# Values estimated by a neural network (not first-principles results)

When Rb2BeF4 in P21/c is calculated with ML-r²SCAN (remark: without LO-TO splitting), the highest-frequency Γ mode without LO–TO splitting is 859 1/cm.

We ran ML-r²SCAN on glassy YSiON (22.2 at.% Y, 18.1 at.% Si, 40 at.% O and 19.7 at.% N) (remark: a learned potential made the glass) and found that its static k value is 14.3.

We ran ML-r2SCAN+rVV10 on two-layer Mn₂NiSe₄ (remark: this method failed a lab check) and found that its work of separation is 0.471 J/m².

When NiZrTiO5 in P212121 (at 300 K) is calculated with ML-r²SCAN, the lattice thermal conductivity κl in the absence of isotopic disorder is 4.2 W m-1 K-1.

When glassy zirconium strontium oxide (Sr/(Zr+Sr) = 0.15) is calculated with ML-r2SCAN+rVV10 (remark: a learned potential made the glass), the mass density is 5.28 g/cm3.

When a film of Ni(001) on BeAl₂O₄(100) (olivine structure) is calculated with ML-r2SCAN+rVV10 with HSE06 band edges, the barrier height ΦBn is 5.01 eV.

When tetragonal Ra₃Th₂O₇ in I4/mmm is calculated with ML-r2SCAN0, the static relative permittivity is 30.7.

When glassy As–Te–Se (20 at.% As, 42 at.% Te and 38 at.% Se) is calculated with ML-r2SCAN+rVV10 (remark: a learned potential made the glass), the formation energy is 0.06 eV atom⁻¹.

We ran ML-r²SCAN on a neutral vacant Te site in monoclinic MgZn₂Te₃ in Cc (Te-rich) and found that its defect formation enthalpy ΔHf is 3.53 eV.

When tetragonal Sr₃Ca₁₂Y in P4/mmm is calculated with ML-r²SCAN, the ΔEf is 0.05 eV atom⁻¹.

We ran an ML model of the study of adsorption in HSE06+D4 (starting from r2SCAN's structures) on the (001) face of tetragonal copper aluminate in P4₁22 and found that its HSE06-D4 Ead of O is 3.03 eV.

We ran ML-r2SCAN+rVV10 on the (012) face of orthorhombic CsKMoSe₂S₂ in P2₁2₁2 and found that its surface energy γ is 0.25 J/m².